Properties predicted by machine learning for possibly hypothetical materials:

With ML-HSE06+SOC, we obtain for the AlxGa1−xSb (x = 0.75)–AlAs heterointerface on GaAs(001) (remark: this method failed a lab check) a valence band offset of Al0.75Ga0.25Sb with respect to AlAs of 1.4 eV.

With ML-HSE06+SOC, we obtain for the In0.375Al0.1875Ga0.4375As–ZnSe heterointerface on GaAs(110) (remark: this method failed a lab check) a valence band offset of In0.375Al0.1875Ga0.4375As with respect to ZnSe of 1.1 eV.

With ML-HSE06+SOC, we obtain for In0.375Ga0.625As/In0.4375Al0.4375Ga0.125As on GaAs(001) (remark: this method failed a lab check) a valence band offset of In0.375Ga0.625As with respect to In0.4375Al0.4375Ga0.125As of 0.2 eV.

Calculations on the InP1−xSbx (x = 0.0625)–InP heterointerface on Hg0.3125Mg0.6875S(001) with ML-HSE06+SOC (remark: this method failed a lab check) yield a valence band offset of InP0.9375Sb0.0625 with respect to InP of 0.3 eV.

With ML-HSE06+SOC, we obtain for the Zn0.875Cd0.0625Mg0.0625S–AlxGa1−xP (x = 0.0625) heterointerface on GaAs(001) (remark: this method failed a lab check) a valence band offset of Zn0.875Cd0.0625Mg0.0625S with respect to Al0.0625Ga0.9375P of -1.1 eV.

With ML-HSE06+SOC, we obtain for the InxGa1−xP (x = 0.75)–InxAl1−xAs (x = 0.4375) heterointerface on InP(110) (remark: this method failed a lab check) a valence band offset of In0.75Ga0.25P with respect to In0.4375Al0.5625As of -0.1 eV.

With ML-HSE06+SOC, we obtain for the AlxGa1−xN (x = 0.25)–In0.1875Al0.5Ga0.3125N heterointerface on GaN(10−10) (remark: this method failed a lab check) a valence band offset of Al0.25Ga0.75N with respect to In0.1875Al0.5Ga0.3125N of 0.0 eV.

With ML-HSE06+SOC, we obtain for the AlAs1−xSbx (x = 0.1875)–InAs1−xPx (x = 0.375) heterointerface on InP(001) (remark: this method failed a lab check) a valence band offset of AlAs0.8125Sb0.1875 with respect to InAs0.625P0.375 of -0.1 eV.